Approximate values from a learned model for possibly hypothetical materials.

When SrCa2Al3Si3S12 in P-1 is calculated with ML-G0W0 with spin-orbit coupling, the estimated bandgap is 4.04 eV.
We ran ML-r2SCAN+U on NaSrZnNiO6 in #5 and found that its mh is 4.9 mₑ.
We ran ML-r2SCAN+rVV10 on SnIrBr5 in #42 and found that its mh is 1.66 mₑ.
We ran ML-r2SCAN on amorphous As56Mg35Sc9 oxide (remark: a learned potential made the glass) and found that its estimated gap with tail states is 3.52 eV.
We ran ML-r2SCAN on MgSnAl in #38 and found that its estimated bandgap is 0.00 eV.
When Mg5V3O12(011) in #62 is calculated with ML-r2SCAN, the surface energy σ is 0.97 J/m².
We ran ML-r2SCAN on V3MnRu2(111) in #123 and found that its vacuum work function is 4.07 eV.
When Sr2FeSc3Se8 in #12 is calculated with ML-HSE06, the clamped-ion dielectric permittivity ε(∞) is 7.24.